Estimated by a model fitted to DFT

estimated HSE06 gives sodium in place of one gallium atom next to phosphorus at a gallium site in wurtzite GaN [P63mc] a binding energy (positive if they attract) (Na_Ga(-1) + P_Ga(+2) → Na_Ga–P_Ga(+1)) of 1.58 eV.